Machine-learning estimates, not calculations

Compound; Space group; Case; Functional; Remark; Result
alpha-quartz SiO2; -; complex formed by an Al substitutional on Si and vanadium at an interstitial site; estimated HSE06; shallow levels aren't counted; transition level below conduction band (-1/-2) 0.1 eV
cubic diamond (C); -; Sn_C-K_i associate; ML-predicted HSE06; shallow levels aren't counted; transition level below conduction band (+1/-1) 0.18 eV
beta-Ga2O3; C2/m, No. 12; Li_Ga-Se_O associate; surrogate HSE06; shallow levels aren't counted; transition level below conduction band (+2/0) 2.11 eV
sinoite (Si2N2O); -; C_N-Ga_Si associate; ML-HSE06; shallow levels aren't counted; transition level below conduction band (+1/0) 6.27 eV
4H-SiC; P63mc; Cl on C's site next to interstitial Mn; surrogate HSE06; shallow levels aren't counted; transition level below conduction band (+3/+2) 2.3 eV
monoclinic ZrO2; P21/c, No. 14; Ba_Zr-Cd_Zr associate; estimated HSE06; shallow levels aren't counted; transition level below conduction band (0/-1) 4.05 eV
zinc-blende GaAs; F-43m, No. 216; F_As-Ni_i associate; estimated HSE06; shallow levels aren't counted; transition level below conduction band (0/-2) 0.12 eV
C-type Y2O3; -; complex formed by a Sb substitutional on Y and vanadium at an interstitial site; ML-HSE06; shallow levels aren't counted; transition level below conduction band (+4/+2) 3.27 eV
ceria (CeO2); Fm-3m, No. 225; F_i-H_i associate; ML-estimated HSE06; shallow levels aren't counted; transition level below conduction band (+1/0) 2.76 eV
hexagonal BN; -; B_N-Ca_B associate; surrogate HSE06; shallow levels aren't counted; transition level below conduction band (+3/+2) 4.95 eV
hexagonal La2O3; P-3m1; Ca on La's site next to La on O's site; ML-estimated HSE06; shallow levels aren't counted; transition level below conduction band (-1/-2) 1.4 eV
diamond cubic Si; Fd-3m; F on Si's site next to interstitial Li; ML-HSE06; shallow levels aren't counted; transition level below conduction band (+2/+1) 0.82 eV
bixbyite In2O3; Ia-3; As on In's site next to interstitial vanadium (V, which isn't a vacancy); ML-estimated HSE06; shallow levels aren't counted; transition level below conduction band (+3/+2) 0.68 eV
wurtzite AlN; P63mc, No. 186; Hf_Al-Li_i associate; ML-predicted HSE06; shallow levels aren't counted; transition level below conduction band (0/-1) 0.37 eV
wurtzite GaN; P63mc; Hf on Ga's site next to Re on Ga's site; surrogate HSE06; shallow levels aren't counted; transition level below conduction band (+1/0) 0.66 eV
InGaZnO4; P2/m, No. 10; Ba_Ga-Ge_Ga associate, an ordered alloy; surrogate HSE06; shallow levels aren't counted; transition level below conduction band (+2/+1) 2.52 eV